Neural-network predictions for real and hypothetical materials (not simulated directly)

crystal & space group & functional & predicted energy band gap [eV] \\
\hline
Al3Sn2F17 & C2/c & ML-HSE & 6.77 \\
YCNbO6 & No. 14 & ML-HSE & 5.07 \\